Output of a DFT surrogate for possibly hypothetical materials:

[ML-r2SCAN+rVV10 with HSE06 band edges] Ir (100)/1L-GaS (remark: this method failed a lab check): electron barrier = 1.04 eV
[ML-r2SCAN+rVV10 with HSE06 band edges] MoSi₂ (110)/1L-Bi₂Se₃ (remark: this method failed a lab check): electron barrier = -0.78 eV
[ML-r2SCAN+rVV10 with HSE06 band edges] Ir (111)/1L-ZrNCl (remark: this method failed a lab check): electron barrier = 0.53 eV
[ML-r2SCAN+rVV10 with HSE06 band edges] Nb (110)/1L-Bi₂Se₃ (remark: this method failed a lab check): electron barrier = -0.42 eV
[ML-r2SCAN+rVV10 with HSE06 band edges] monolayer antimonene on Zr(0001) (remark: this method failed a lab check): electron barrier = 0.86 eV
[ML-r2SCAN+rVV10 with HSE06 band edges] Au (110)/1L-SnSe (remark: this method failed a lab check): electron barrier = 0.79 eV
[ML-r2SCAN+rVV10 with HSE06 band edges] Mg (0001)/1L-MoSe₂ (remark: this method failed a lab check): electron barrier = 0.54 eV
[ML-r2SCAN+rVV10 with HSE06 band edges] RhTe₂/1L-WS₂ (remark: this method failed a lab check): electron barrier = 1.12 eV
[ML-r2SCAN+rVV10 with HSE06 band edges] monolayer Sb2Te3 on NiAl(110) (remark: this method failed a lab check): electron barrier = -0.26 eV
[ML-r2SCAN+rVV10 with HSE06 band edges] monolayer TiS3 on Cu(110) (remark: this method failed a lab check): electron barrier = 0.20 eV
[ML-r2SCAN+rVV10 with HSE06 band edges] Au (110)/1L-GaSe (remark: this method failed a lab check): electron barrier = 0.81 eV
[ML-r2SCAN+rVV10 with HSE06 band edges] VSe₂/1L-ZrS₂ (remark: this method failed a lab check): electron barrier = 0.34 eV
[ML-r2SCAN+rVV10 with HSE06 band edges] CoSi₂ (111)/1L-HfS₂ (remark: this method failed a lab check): electron barrier = 0.37 eV
[ML-r2SCAN+rVV10 with HSE06 band edges] graphite/1L-WS₂ (remark: this method failed a lab check): electron barrier = 0.71 eV
[ML-r2SCAN+rVV10 with HSE06 band edges] CuZn (110)/1L-PdSe₂ (remark: this method failed a lab check): electron barrier = 0.94 eV
[ML-r2SCAN+rVV10 with HSE06 band edges] CuZn (110)/1L-BiOBr (remark: this method failed a lab check): electron barrier = -0.25 eV
[ML-r2SCAN+rVV10 with HSE06 band edges] monolayer antimonene on Td-WTe2 (remark: this method failed a lab check): electron barrier = 1.32 eV
[ML-r2SCAN+rVV10 with HSE06 band edges] monolayer MoS2 on Cu(111) (remark: this method failed a lab check): electron barrier = 0.50 eV
[ML-r2SCAN+rVV10 with HSE06 band edges] NbS₂/1L-MoS₂ (remark: this method failed a lab check): electron barrier = 1.74 eV
[ML-r2SCAN+rVV10 with HSE06 band edges] monolayer InSe on ZrTe2 (remark: this method failed a lab check): electron barrier = 0.95 eV
[ML-r2SCAN+rVV10 with HSE06 band edges] monolayer SnS2 on Mg(0001) (remark: this method failed a lab check): electron barrier = 0.50 eV
[ML-r2SCAN+rVV10 with HSE06 band edges] Pd (111)/1L-HfSe₂ (remark: this method failed a lab check): electron barrier = 0.40 eV
[ML-r2SCAN+rVV10 with HSE06 band edges] Pt (110)/1L-MoSi₂N₄ (remark: this method failed a lab check): electron barrier = 0.45 eV
[ML-r2SCAN+rVV10 with HSE06 band edges] Zn (10-10)/1L-GeS (remark: this method failed a lab check): electron barrier = 0.94 eV